Estimated by a model fitted to DFT

| Formula | Method | Remark | Work of separation per unit area [J/m²] |
|---|---|---|---|
| NbAs(101) covered by ZrGe(001) | surrogate r²SCAN+rVV10 | - | 2.21 |
| Li3Sb(100) covered by CaF2(111) | surrogate r²SCAN+rVV10 | - | 0.65 |
| BaMg2Bi2(0001) covered by HfRu(100) | surrogate r²SCAN+rVV10 | this method failed a lab check: work of separation | 2.42 |
| LuNbO4(010) covered by YNi2(110) | surrogate r²SCAN+rVV10 | this method failed a lab check: work of separation | 1.65 |
| Ti6Ge5(010) covered by Hf(10-10) | surrogate r²SCAN+rVV10 | - | 3.61 |
| KZnF3(110) covered by Gd2BiO2(001) | surrogate r²SCAN+rVV10 | this method failed a lab check: work of separation | 2.07 |
| HfSiS(001) covered by Pt(111) | surrogate r²SCAN+rVV10 | - | 1.89 |
| LaS(100) covered by MgB2(0001) | surrogate r²SCAN+rVV10 | - | 2.7 |